| compound | theory | remark | mass density [g/cm^3] |
|---|---|---|---|
| amorphous Ge47Si53 | ML-r2SCAN+rVV10 | a learned potential made the glass | 4.38 |
| amorphous Sn81Ta19 oxynitride with 35% N | ML-r2SCAN+rVV10 | a learned potential made the glass | 7.01 |